ML-r2SCAN+rVV10 predicts that a bilayer of PdS2 (remark: this method failed a lab check) has a work of adhesion (Wad) of 0.400 J/m^2.
ML-DFT (r2SCAN) predicts that KSrGeNbO6(1 0 0) surface (space group F-43m, No. 216) has an ionization energy of 4.86 eV.
ML-r2SCAN+rVV10 predicts that SeS7 (space group P2_1/c, No. 14) has a formation energy from the elements of 0.06 eV atom⁻¹.
ML-r2SCANh predicts that Pb2GeMnO6 (space group P4mm, No. 99) has a static relative permittivity of 30.4.
an ML model of a learned potential gives amorphous Al57S43 oxynitride with 32% N a ρ of 3.11 g cm⁻³.
ML-r2SCAN with HSE06 band edges predicts that a vacancy on the oxygen sublattice (V_O) in norsethite BaMg(CO3)2 (space group R-3c, No. 167) (remark: further charges may be stable) has an E(0/-1) - E_VBM of 5.32 eV.
ML-r2SCAN with HSE06 band edges predicts that a potassium atom occupying a barium lattice site (K_Ba) in double perovskite Ba2InSbO6 (optimal growth conditions for forming the defect) (remark: further charges may be stable) has a defect formation enthalpy with the Fermi energy at midgap of 0.99 eV.
ML-r2SCAN+rVV10 gives LiAgTcBr6 (space group P-31c) an effective mass of a hole (m*h) of 1.65 m_0.
ML-r2SCAN+rVV10 with HSE06 band edges gives the molybdite-structured MoO3(100)–Pb(111) interface an electron barrier height of 0.42 eV.
ML-DFT (r2SCAN) predicts that Rb2Zr2Hg3GeSe9 (space group P3m1, No. 156) has an optical dielectric constant calculated with r2SCAN of 7.83.
ML-r2SCAN+rVV10 gives a-Sn0.68N0.32 (2.671 g/cc) (remark: a learned potential made the glass) a formation energy per atom of 0.20 eV atom⁻¹.
ML-r2SCAN+rVV10 predicts that In5AsN6(1 0 0) surface (space group Cmc2_1, No. 36) has a surface energy σ of 0.96 J/m^2.